Machine-learned estimates follow: all values approximate what the named method would give, and none is a calculation or measurement. Some random noise has been added.

Result for substitutional Al on the Ge site in the interfacial region of Hf5Si3/Ge(111) (remark: an idealized interface), ML-predicted r2SCAN level, dopant segregation energy (best interface site relative to the semiconductor interior, negative if the interface is preferred): -1.2 eV.
The ML-predicted r2SCAN interfacial segregation energy for one Al atom in an interstitial position at the Be5Au (relaxed from COD 1510596)/Si(001) interface (remark: an idealized interface) is -2.6 eV.
ML-predicted HSE06 puts the pair stabilization energy (energy saved by combining two neutral defects into a neutral complex) for H at a site normally held by Mo with an extra W atom on the monolayer as its nearest neighbour in monolayer MoTe2 at 4.0 eV.
We consider a defect pair in zinc-blende InP with a single Ta interstitial next to the F_i defect (remark: all defects neutral), for which the ML-predicted HSE06 pair binding energy is 1.45 eV.
The value we adopt for the ML-predicted HSE06 pairwise binding energy of the first-neighbour pair formed by a single Mn interstitial and interstitial B in germanium (remark: all defects neutral) is 2.3 eV.
Result for amorphous Ta0.6Si0.4O2.3 on Si(001) with an interstitial Ti atom at the interface (remark: an idealized interface; a learned potential made the glass), ML-predicted r2SCAN level, best-site segregation energy (interface minus semiconductor interior): -1.0 eV.
The ML-predicted r2SCAN functional places the interface segregation energy for the YGa2 (relaxed from COD 1523117)/SiGe(110) heterointerface hosting one P atom in place of a host Si atom (remark: an idealized interface) at -1.0 eV.
Result for an interstitial Ru atom added to a dopant-vacancy complex of composition Al4V in germanium, ML-predicted HSE06 level, trapping energy (energy released when the neutral cluster binds one more neutral interstitial): about 2.4 eV.
Evaluating the neutral-pair binding energy (positive when the pair is more stable than its separate neutral parts) for the Na interstitial paired with Br at a site normally held by Ge at nearest-neighbour distance in SiGe, ordered as zinc blende (the real alloy is random) with ML-predicted HSE06 gives about 1.60 eV.
The predicted relaxed interfacial work of separation for Sn(100) on rock salt-type ZrN(110) with 7.9e14 F atoms per square centimetre trapped beneath the film (remark: not checked against measurements), using ML-predicted r2SCAN, is about 0.2 J/m2.
Property: binding energy (energy released when two neutral defects form a neutral pair); system: the Co interstitial in the first coordination shell of the Si_In substitutional defect in InP (F-43m); ML-predicted HSE06 value: about 0.4 eV.
What does ML-predicted r2SCAN+rVV10 give for the relaxed separation work of the Pb(111)/X1 oxyorthosilicate-type La2SiO5(100) junction incorporating 9.5 atoms of P per square nanometre (remark: this method failed a lab check: a work of adhesion's change between two substrates)? 0.8 J/m2.
